Estimated by a model fitted to DFT

## monoclinic ZrO2 (space group P21/c), nearest-neighbor pair of a Zr vacancy and a La atom occupying a Zr site
surrogate HSE06 results
binding energy (positive if they attract) (La_Zr(-1) + v_Zr(-4) → La_Zr–v_Zr(-5)): -0.16 eV

## alpha-germanium, tantalum at a substitutional site adjacent to vanadium in an interstitial position
estimated HSE results
pair binding energy (n-type limit, E_F = E_c, isolated defects minus complex): 0.56 eV

## wurtzite GaN (space group P63mc), nearest-neighbor pair of P in place of one N atom and substitutional Na on the Ga sublattice
ML-predicted HSE06 results
remark: shallow levels aren't counted
0/-1 charge-state transition energy above the VBM: 1.18 eV

## ferroelectric orthorhombic HfO2, substitutional B on the Hf sublattice paired with Li at a Hf site
ML-HSE06 results
remark: shallow levels aren't counted
transition level above valence band (-1/-2): 1.5 eV

## beta-Si3N4, one Sn atom in place of a host Si atom with C at a site normally held by N as its nearest neighbour
estimated HSE06 results
binding energy at E_F = mid-gap: 0.16 eV

## wurtzite AlN (space group P63mc), 1NN complex of the Al_N substitutional defect with Li occupying one Al site
surrogate HSE06 results
binding energy evaluated at the valence band's top: 5.86 eV

## CaF2 (space group Fm-3m), nearest-neighbor pair of a Zn_Ca substitution and La replacing a Ca atom
surrogate HSE06 results
remark: shallow levels aren't counted
position of the +2/+1 level above the VBM: 0.84 eV

## HfSiO4, Zn atom at an interstitial site [+1], zircon-type
ML-predicted HSE06 results
hopping barrier for long-range diffusion: 0.19 eV

## cubic aluminum arsenide, interstitial vanadium atom adjacent to La incorporated on the Al sublattice
surrogate HSE06 results
binding energy (positive if they attract) (Fermi level at the valence band's top): 0.27 eV

## HfZrO4 (space group Pc), substitutional C on the Zr site adjacent to substitutional In on the Zr site, an ordered alloy
surrogate HSE06 results
binding energy (positive if they attract) (between neutral defects): 0.85 eV

## cuprite Cu2O, interstitial Pt [+2]
estimated r2SCAN results
kinetic barrier to long-range diffusion: 0.98 eV

## crystalline InGaZnO4, with Ga and Zn ordered in rows, Ag replacing an In atom paired with W substituting for Ga
surrogate HSE06 results
binding energy at E_F = mid-gap: 1.97 eV

## α-Al2O3, single Si atom replacing Al as a nearest neighbour of P substituting for Al
ML-predicted HSE06 results
binding energy (positive if they attract) (between neutral defects): 2.24 eV

## hexagonal La2O3, W on La's site next to interstitial H
ML-HSE06 results
defect-pair binding energy for W_La(+1) + H_i(+1) → W_La–H_i(+2): 0.55 eV

## bixbyite In2O3, selenium on the oxygen site next to substitutional tantalum on the indium sublattice
ML-HSE06 results
defect-pair binding energy for Se_O(+6) + Ta_In(+2) → Se_O–Ta_In(+8): -2.8 eV

## anatase TiO2, Be_Ti-N_O pair
ML-HSE06 results
binding energy (positive if they attract) (Fermi level at the host's own trapped hole's level): 1.7 eV

## bulk 2H-MoS2, La_Mo-La_Mo pair
ML-HSE06 results
remark: shallow levels aren't counted
location of ε(+1/0) above the valence band edge: 0.11 eV

## SiO2 (space group P3221), C migration by the vacancy mechanism, α-quartz, on O's site, paired with a vacancy of O, charge +2
surrogate r2SCAN results
hopping barrier for long-range diffusion: 3.67 eV

## 4H-SiC (space group P63mc), complex of In on the C site and interstitial Be
ML-HSE06 results
binding energy (positive if they attract) (Fermi level at the valence band's top): -0.31 eV

## cubic BN, Ta_B substitutional defect adjacent to one H atom in an interstitial position
surrogate HSE06 results
binding energy (positive if they attract) (between neutral defects): 2.96 eV

## diamond cubic Si, 1NN complex of substitutional Ge on the Si site with the K interstitial
ML-estimated HSE06 results
binding energy of the neutral pair: 0.05 eV

## β-Ga2O3, nearest-neighbour pair of Sc occupying one Ga site and substitutional Ca on the Ga site
estimated HSE06 results
remark: shallow levels aren't counted
depth of the 0/-1 level below the CBM: 3.37 eV

## bixbyite Y2O3, interstitial Au atom [+3]
ML-r2SCAN results
rate-limiting migration barrier: 1.48 eV

## wurtzite ZnO, Mo at a Zn site next to an extra, interstitial Ni atom
ML-estimated HSE06 results
charge-neutral pair binding energy: 0.51 eV